# Values estimated by a neural network for materials that may not exist (not first-principles results)

Mg5Mn5Sb13 (P-1); ML-PBEsol; bulk modulus: 60 GPa
ZrY2C3 (Immm); ML-r²SCAN; bulk modulus: 144 GPa
Mg3CrRu2 (I-4m2); ML-r²SCAN; bulk modulus: 92 GPa
ScCuPtZn (I-4m2); ML-r²SCAN; bulk modulus: 140 GPa
Ti4BC2 (Cmcm); ML-PBEsol; bulk modulus: 210 GPa
CaSn2Bi2As2 (R-3m); ML-r²SCAN; bulk modulus: 37.8 GPa
Mo8RuZn (C2/m); ML-r²SCAN; bulk modulus: 250 GPa
Ca3Yb6Ga17Ag2 (Immm); ML-r²SCAN; bulk modulus: 63 GPa
CaGaF6 (Fm-3m); ML-r²SCAN; bulk modulus: 65 GPa
ScHf2TaH2 (P-3m1); ML-r²SCAN; bulk modulus: 120 GPa
Ti3CN2 (P-3m1); ML-r²SCAN; bulk modulus: 288 GPa
MnC10O2N8K8 (P-1); ML-r²SCAN+rVV10; bulk modulus: 22.7 GPa